ML estimates for possibly hypothetical materials (not simulated directly).

ML-r²SCAN with HSE06 band edges run on NbPt2/β-Ga2O3(100) (remark: this method failed a lab check) finished: barrier height Φ_Bn = 0.62 eV
ML-r²SCAN with HSE06 band edges run on Ti5Ge3 on diamond(001) (remark: this method failed a lab check) finished: barrier height Φ_Bn = 3.84 eV
ML-r²SCAN with HSE06 band edges run on TiAl2 on ZnS(110) (remark: this method failed a lab check) finished: barrier height Φ_Bn = 1.09 eV
ML-r²SCAN with HSE06 band edges run on RhO2/6H-SiC(0001) (remark: this method failed a lab check) finished: barrier height Φ_Bn = 1.62 eV
ML-r²SCAN with HSE06 band edges run on LaIr5/ZnO(000-1) (remark: this method failed a lab check) finished: barrier height Φ_Bn = 0.09 eV
ML-r²SCAN with HSE06 band edges run on LaOs2/Si(110), with In segregated at the interface (remark: this method failed a lab check) finished: barrier height Φ_Bn = 0.49 eV
ML-r²SCAN with HSE06 band edges run on RhSn on O-terminated diamond(001) (remark: this method failed a lab check) finished: barrier height Φ_Bn = 3.30 eV
ML-r²SCAN with HSE06 band edges run on TiAl3 on β-Ga2O3(100) (remark: this method failed a lab check) finished: barrier height Φ_Bn = 0.01 eV
ML-r²SCAN with HSE06 band edges run on Eu/Ge(111) (remark: this method failed a lab check) finished: barrier height Φ_Bn = 0.51 eV
ML-r²SCAN with HSE06 band edges run on ScNiGa2/β-Ga2O3(010) (remark: this method failed a lab check) finished: barrier height Φ_Bn = 0.10 eV
ML-r²SCAN with HSE06 band edges run on LaPd5/Cd2SeTe(001) (remark: this method failed a lab check) finished: barrier height Φ_Bn = -0.15 eV
ML-r²SCAN with HSE06 band edges run on NbCr2/H-terminated diamond(100) (remark: this method failed a lab check) finished: barrier height Φ_Bn = 4.15 eV
ML-r²SCAN with HSE06 band edges run on TaNi2/SiGe(110) (remark: this method failed a lab check) finished: barrier height Φ_Bn = 0.65 eV
ML-r²SCAN with HSE06 band edges run on TiAl/3C-SiC(100) (remark: this method failed a lab check) finished: barrier height Φ_Bn = 0.26 eV
ML-r²SCAN with HSE06 band edges run on RhSn2 on AlGaN2(0001) (remark: this method failed a lab check) finished: barrier height Φ_Bn = 1.52 eV
ML-r²SCAN with HSE06 band edges run on YSe on 6H-SiC(000-1) (remark: this method failed a lab check) finished: barrier height Φ_Bn = 2.64 eV
ML-r²SCAN with HSE06 band edges run on Ti2Pd3 on c-BN(001) (remark: this method failed a lab check) finished: barrier height Φ_Bn = 3.17 eV
ML-r²SCAN with HSE06 band edges run on Au2Ga on SiGe(001) (remark: this method failed a lab check) finished: barrier height Φ_Bn = 0.84 eV
ML-r²SCAN with HSE06 band edges run on LaCo5/F-terminated diamond(110) (remark: this method failed a lab check) finished: barrier height Φ_Bn = 0.66 eV
ML-r²SCAN with HSE06 band edges run on TaB2 on Si(001), with segregated Mg (remark: this method failed a lab check) finished: barrier height Φ_Bn = 0.39 eV
ML-r²SCAN with HSE06 band edges run on ZrCu5 on AlN(10-10) (remark: this method failed a lab check) finished: barrier height Φ_Bn = 2.50 eV
ML-r²SCAN with HSE06 band edges run on NbIr3/AlGaN2(10-10) (remark: this method failed a lab check) finished: barrier height Φ_Bn = 2.07 eV
ML-r²SCAN with HSE06 band edges run on Pt2Ge/AlN(000-1) (remark: this method failed a lab check) finished: barrier height Φ_Bn = 3.06 eV
ML-r²SCAN with HSE06 band edges run on Ca/AlGaN2(0001) (remark: this method failed a lab check) finished: barrier height Φ_Bn = 0.92 eV